* Zn4B6S12Te (I-43m), at 300 K: ML-r2SCAN meta-GGA lattice heat diffusivity 5.9 mm²/s
* ordered Mg0.5Zn0.5S (P-4m2), at 300 K: ML-r2SCAN meta-GGA lattice heat diffusivity 10.6 mm²/s